Rough figures, taken from calculations and perturbed at random

Task: estimate the approximate DFT-HSE06 result for diffusion of interstitial He in zincblende ZnSe (neutral).
Answer: migration barrier for 3D diffusion 0.8 eV

Q: What does approximate DFT-r2SCAN give for diffusion of interstitial Ni in bixbyite Y₂O₃ (neutral)?
A: The migration barrier for 3D diffusion is 1.7 eV.